crystal; space group; functional; result
YZr2Al4Cu5; P-6m2, hexagonal; ML-r2SCAN; ħω_p (max) 3.5 eV
Sc4PS3; Cmmm; ML-r2SCAN; ⟨ωph⟩ 231 cm^-1